| Formula | Symmetry | Case | Functional | VBM depth below vacuum [eV] |
|---|---|---|---|---|
| C12H18O5 | Pc | (010) surface plane, from the bulk band edges | ML-r2SCAN meta-GGA | 5.74 |